compound, symmetry, system, functional, remark, result
BaAu3Ga4, P-62m, -, ML-DFT (r2SCAN), -, shear modulus 22.5 GPa
Rh4Zn2CrGa, P4/mmm, -, ML-DFT (r2SCAN), -, plasma frequency 2.63 eV
Zr4Tl12C3S10, Pmmm, -, "ML-HSE06 with spin-orbit coupling where it matters, over all directions", -, mean electron mass 0.40 electron masses
InBSb2, P-4m2, -, ML-HSEsol, -, static permittivity 15.4
Zr0.8Si0.2O1.2/gallium nitride interface, -, -, ML-r²SCAN with hybrid band edges, a learned potential made the glass; this method failed a lab check, electron barrier 1.41 eV
ordered Na1.5Li1.5TiF6, P-1, -, ML-r²SCAN+U, -, predicted band gap 2.07 eV
PdB26N27, P1, "C on N's site, in the growth that favours it most", ML-r²SCAN+rVV10 with HSE06 band edges, further charges may be stable, formation energy with Fermi level in mid gap 1.87 eV
SiGe(110) with a divanadium hydride overlayer, -, -, ML-r²SCAN with HSE06 band edges, this method failed a lab check, electron barrier 0.62 eV
1L bismuth oxyiodide contacted by indium(001), -, -, ML-r²SCAN+rVV10 with HSE06 band edges, this method failed a lab check, electron barrier -0.42 eV
monolayer InSe on Pt(100), -, -, ML-r²SCAN+rVV10 with HSE06 band edges, this method failed a lab check, electron barrier 0.64 eV
SrSn2O3, Imma, -, ML-DFT (r2SCAN), -, hole mass 0.70 m_e
bilayer TaCoTe2, -, -, ML-r²SCAN+rVV10, this method failed a lab check, work of separation 0.372 J/m²
Ta, P63/mmc, dilute Cr impurity, ML-DFT (r2SCAN), -, heat of solution from its element 0.44 eV
CaMo3O10, P21/c, "V_O^0, O-rich growth conditions", ML-DFT (r2SCAN), -, defect formation energy 2.94 eV
C2H7YN6, Pna21, -, ML-r²SCAN+rVV10, -, hole mass 5.0 m_e
Fe2MnSn, P4/mmm, -, ML-DFT-PBEsol, -, resistivity at 300 K 35.4 μΩ cm
Th3NpO8, I-43m, "Th and Np on each other's sites, charge: 0", ML-DFT (r2SCAN), -, energy to exchange two nearby atoms 0.09 eV
melt-quenched amorphous Si58N35O7 (density 2.589 g/cm³), -, -, ML-r²SCAN+rVV10, a learned potential made the glass, Young's modulus 164 GPa
Ti2NbNi4B2, P3m1, -, ML-DFT-PBEsol, -, shear modulus 85 GPa
MgBe9CN8, P-1, -, ML-DFT (r2SCAN), -, mean electron mass 0.74 electron masses
ordered CaSi2Te1.5Se3.5, F-43m, -, ML-r²SCAN+rVV10, -, predicted band gap 2.01 eV
melt-quenched amorphous 35.3Y2O3·56.1SiO2·8.6Al2O3, -, -, an ML model of a learned potential, -, density 3.91 g/cm³
YGa4In4, P63/mmc, -, ML-DFT (r2SCAN), -, resistivity at 300 K 28.5 μΩ cm
melt-quenched amorphous 49.3Ta2O5·50.7SiO2, -, -, ML-r²SCAN with HSE06's shift, a learned potential made the glass; this method failed a lab check, predicted Tauc gap 4.92 eV
gallium nitride (0001) with a zirconium trialuminide overlayer, -, -, ML-r²SCAN with HSE06 band edges, this method failed a lab check, electron barrier 0.43 eV
trinickel boride (010)/hafnium(0001) interface, -, -, ML-r²SCAN+rVV10, this method failed a lab check, work of separation 5.36 J/m²
In0.75Al0.25As–In0.0625Ga0.9375As0.4375P0.5625 heterointerface on InAs0.25P0.75(001), -, -, ML-HSE06 with spin–orbit coupling, this method failed a lab check, hole barrier from the first layer into the second -0.18 eV
Rh(111) on Na2O(111) (antifluorite structure), -, -, ML-r²SCAN+rVV10 with HSE06 band edges, -, electron barrier 2.58 eV
aluminum phosphide (001) with an Ir2Si overlayer, -, -, ML-DFT (r2SCAN), -, interface energy 0.73 J/m²
melt-quenched amorphous Ti0.96Al0.04O1.416N0.376, -, -, ML-r²SCAN+rVV10, a learned potential made the glass, formation energy -2.88 eV/atom
FeOsTe4, P21/c, -, ML-GW (G₀W₀@HSE06), -, predicted band gap 0.69 eV
KScF4, C2/m, -, ML-DFT (r2SCAN), -, mean electron mass 4.7 electron masses